Estimated by a model fitted to DFT

tetragonal Sr2TiO4(001) covered by orthorhombic Ir2Si(100) | surrogate r²SCAN+rVV10 (remark: this method failed a lab check: work of separation) | work of separation: 1.65 J/m2
Sr(001)/LaOCl(001) (matlockite type) | surrogate r²SCAN+rVV10 (remark: this method failed a lab check: a work of adhesion's change between two substrates) | work of separation: 0.36 J/m2
orthorhombic NiB(010) covered by orthorhombic PtSi(100) | surrogate r²SCAN+rVV10 | work of separation: 2.75 J/m2
tetragonal YSi2(001) covered by hexagonal NbSi2(0001) | surrogate r²SCAN+rVV10 | work of separation: 2.47 J/m2
tetragonal TaO2(100) covered by tetragonal FeNi(100) | surrogate r²SCAN+rVV10 | work of separation: 1.92 J/m2
orthorhombic TaB(001) covered by orthorhombic Nb3B4(001) | surrogate r²SCAN+rVV10 | work of separation: 5 J/m2
rhombohedral Sb2Te3(0001) covered by trigonal SrMg2As2(0001) | surrogate r²SCAN+rVV10 | work of separation: 0.53 J/m2
P4/mmm MnPt(001) on Pnnm OsP2(101) | surrogate r²SCAN+rVV10 (remark: this method failed a lab check: work of separation) | work of separation: 3.46 J/m2
trigonal CaMg2Bi2(0001) covered by cubic InP(110) | surrogate r²SCAN+rVV10 | work of separation: 0.87 J/m2
hexagonal SrAgP(10-12) covered by cubic Fe(110) | surrogate r²SCAN+rVV10 (remark: this method failed a lab check: work of separation) | work of separation: 2.13 J/m2
P-3m1 MgAl2C2(0001) on R-3 CaPtF6(01-12) | surrogate r²SCAN+rVV10 | work of separation: 2.01 J/m2
P6/mmm TaB2(10-11) on Fm-3m Ni(110) | surrogate r²SCAN+rVV10 | work of separation: 3.71 J/m2
rhombohedral Sb2Te3(0001) covered by tetragonal Hf5Te4(110) | surrogate r²SCAN+rVV10 (remark: this method failed a lab check: work of separation) | work of separation: 0.61 J/m2
rhombohedral CdCl2(0001) covered by orthorhombic InS(010) | surrogate r²SCAN+rVV10 | work of separation: 0.18 J/m2
K(110)/V-terminated SrVO3(001) (cubic perovskite type) | surrogate r²SCAN+rVV10 (remark: this method has passed no lab check, and failed one on pairs that react) | work of separation: 1.16 J/m2
cubic HfIr3(100) covered by cubic Al(110) | surrogate r²SCAN+rVV10 | work of separation: 5.98 J/m2